Machine-learning estimates, not calculations

With ML-predicted HSE06, we obtain for the nearest-neighbour configuration of one Cu atom in place of a host Hf atom and In on the Hf sublattice in monoclinic HfO2 a binding energy (positive if they attract) (Cu_Hf(-1) + In_Hf(-1) → Cu_Hf–In_Hf(-2)) of 0.18 eV.
Calculations on Al on Ga's site next to N on As's site in zinc-blende GaAs with estimated HSE06 yield a pair binding energy for a Fermi level at the conduction band's bottom of 0.27 eV.